LaO3Tm (P-62c)
functional: ML-PBE0
ion-clamped dielectric constant: 3.79

ordered Rb0.5Na0.5ZnF3 (P4/mmm)
functional: ML-r2SCAN
remark: without LO-TO splitting
highest Γ-point phonon frequency: 487 1/cm